ML-r2SCAN+rVV10 and r2SCAN predicts that RbDyMgSe3 (space group Cmcm) has a Fröhlich coupling constant α for holes of 2.9. ML-DFT-r2SCAN predicts that Na4BeIn2Ag4Se8 (space group Imma) has a Fröhlich coupling constant α for holes of 1.9. ML-r2SCAN+rVV10 and r2SCAN gives K2CdHgSe5 (space group P2/c) a Fröhlich coupling constant α for holes of 3.0. ML-r2SCAN+rVV10 and r2SCAN gives La3CuSiSe7 (space group P63) a Fröhlich coupling constant α for holes of 1.8. ML-DFT-r2SCAN gives SrAl2Si2O8 (space group P21) a Fröhlich coupling constant α for holes of 12. ML-DFT-r2SCAN gives ONF (space group R-3m) a Fröhlich coupling constant α for holes of 10. ML-DFT-r2SCAN predicts that AgMg19Ge20N40 (space group P1) has a Fröhlich coupling constant α for holes of 2.0. ML-DFT-r2SCAN gives K4CaSi2Se6 (space group Cmce) a Fröhlich coupling constant α for holes of 5. ML-r2SCAN+rVV10 and r2SCAN gives BiLu7Te12 (space group C2/m) a Fröhlich coupling constant α for holes of 0.9. ML-DFT-r2SCAN gives BaBe2As2 (space group P-3m1) a Fröhlich coupling constant α for holes of 0.6. ML-r2SCAN+rVV10 and r2SCAN gives KCeZnSe3 (space group Cmcm) a Fröhlich coupling constant α for holes of 10. ML-DFT-r2SCAN predicts that LaBiSnS5 (space group Pmc21) has a Fröhlich coupling constant α for holes of 1.7. ML-r2SCAN+rVV10 and r2SCAN gives ordered CaTe0.25Se0.75 (space group R-3m) a Fröhlich coupling constant α for holes of 1.5. ML-DFT-r2SCAN gives TaMg2ScO6 (space group R3) a Fröhlich coupling constant α for holes of 4. ML-DFT-r2SCAN predicts that NdFeF6 (space group R-3) has a Fröhlich coupling constant α for holes of 15. ML-r2SCAN+rVV10 and r2SCAN gives ZnCdS2 (space group I-42d) a Fröhlich coupling constant α for holes of 1.2. ML-DFT-r2SCAN gives CsScSiS4 (space group Immm) a Fröhlich coupling constant α for holes of 3. ML-r2SCAN+rVV10 and r2SCAN gives Ba2Ca2TeSe3 (space group R-3m) a Fröhlich coupling constant α for holes of 1.9. ML-DFT-r2SCAN predicts that SrGaNbO5 (space group C2/c) has a Fröhlich coupling constant α for holes of 5. ML-r2SCAN+rVV10 and r2SCAN gives Ra3Sr4Ca3Cd2O12 (space group P-1) a Fröhlich coupling constant α for holes of 5. ML-DFT-r2SCAN gives Ag2Si4O9 (space group C2/m) a Fröhlich coupling constant α for holes of 10. ML-DFT-r2SCAN gives Na2SrP4O12 (space group P4/nbm) a Fröhlich coupling constant α for holes of 8. ML-DFT-r2SCAN predicts that NaAlW2O8 (sodium aluminum tungstate) (space group C2/c) has a Fröhlich coupling constant α for holes of 7. ML-DFT-r2SCAN gives Ba2CrN3 (space group P-1) a Fröhlich coupling constant α for holes of 3.2.